Approximate values: calculated results with some random noise added.

The pair binding energy (neutral defects, > 0 is attractive) for a defect pair of a substitutional As impurity at the N site and a substitutional Sn impurity at the Ga site in wurtzite GaN (P6₃mc), according to approximate DFT-HSE06, is -0.66 eV.
Property: ΔEm for 3D migration; system: interstitial Ti (Tiᵢ) diffusion in zinc-blende ZnSe (F-43m, q=+2, unpaired electrons: 2) (remark: The search reached its limit of time before it had tried every likely hop, so a lower path is likelier than usual); approximate DFT-r2SCAN value: 1.53 eV.
The migration energy for two-dimensional diffusion in the (0 0 1) plane for Vac_O-mediated C_O diffusion in rhombohedral LiTaO₃ (R3c, q=0) (remark: The lowest form's or the saddle's largest moves, in the smaller cell and then in HSE06, add up to over 0.8 Å, so HSE06's value is less sure), according to approximate DFT-HSE06, is about 2.02 eV.
If approximate DFT-HSE06 is used for a defect pair of a substitutional C impurity at the O site and a substitutional Y impurity at the Zr site in monoclinic ZrO₂, the resulting E(2+/3+) - E_VBM is about 3.19 eV.
[approximate DFT-HSE06] The metastable E_CBM - E(-/0) for a substitutional C impurity at the B site in cubic BN (F-43m) is 0.8 eV.
